Surrogate-model predictions for known or invented materials (not calculations):

compound  symmetry  case  theory  remark  result
Ba2Ge5N8  Pmn21, #31  N_Ge  ML-HSE06 hybrid DFT  further charges may be stable  acceptor ionization energy (0/-) 2.48 eV
SrMn2O3  P-3m1, #164  neutral Vac_Mn, Mn-rich chemical potentials  ML-r2SCAN meta-GGA  -  E_f 2.50 eV
MgTi4N5  C2/m, #12  -  ML-r2SCAN meta-GGA  -  room-temperature resistivity 36.5 μΩ·cm
Zr3Al4C6  R-3m  neutral Zr vacancy, Zr-rich  ML-r2SCAN meta-GGA  -  E_f 7.92 eV
WMnFeB4  Imm2  (010) surface  ML-r2SCAN meta-GGA  -  work function 4.49 eV
Pd6Ga2Sb  P-62m  -  ML-r2SCAN meta-GGA  -  plasma frequency ω_p 4.92 eV
AlSb/In0.1875Ga0.8125As0.125Sb0.875 heterojunction on InP(001)  -  -  ML-HSE06 + spin-orbit coupling  this method failed a lab check  conduction band lineup (second layer measured from the first layer) -0.17 eV
Pb impurity in Pt at T = 600 K  -  -  ML-r2SCAN meta-GGA  -  Gibbs free energy of grain boundary segregation -0.58 eV
Mg2IrV2  P4/mbm, #127  -  ML-r2SCAN meta-GGA  -  estimated band gap 0.00 eV
Mg2TeO4  Fd-3m, #227  temperature: 300  ML-r2SCAN meta-GGA  -  isotopically pure average lattice thermal conductivity at room temperature (r2SCAN, BTE) 7.2 W m⁻¹ K⁻¹
(1 1 0) Ge2P2S6 surface  P21/c, #14  -  ML-r2SCAN meta-GGA  -  surface formation energy 0.11 J m-2
double perovskite barium nickel tungstate  -  -  ML-HSE06 hybrid DFT  -  high-frequency dielectric constant 4.45